Estimates, from a fitted model

# ML-estimated relative permittivity; ML-estimated band gap [eV]
PbZr0.4Hf0.6O3: 167 3.5
Li0.9Ba2Cu2.1O6: 14.4 1.2
Sr3Ta2CoSe9: 22.0 0.9
RbNbMgO4 (No. 95): 8.5 4.8
GdYS2O: 20.3 2.9
K7BaLu2Ga15O30: 9.2 4.3
Rb2ZnPtBr2F18: 4.82 3.0
Cs2CaBr2N2O12: 6.5 4.6
CsLuP4O12: 6.0 7.5
SrBaTi2S6: 78 0.65
Ca4YBi3Te10: 44.1 0.62
Ba5Y8Sn4S2.1O18.9: 20.0 2.8
Ba2MgGe2S7: 9.0 3.2
Si3Bi2O9: 9.0 4.7
Ba3O11Sb2ZnZr: 18.8 4.2
Nd1.88La0.12NiO4: 26.7 3.5
Sm3Y3Al2O12: 14.7 5.9
FeY2S4: 11.9 1.6
SrIrSnO5: 13.7 0.9
Ba2InPO6: 16.4 4.0
CoCdO2: 15.0 2.0
RbBr4Al3O5Te: 5.9 4.2
TaTm3TiCo2O12: 20.2 2.1
NiWS4: 14.5 0.8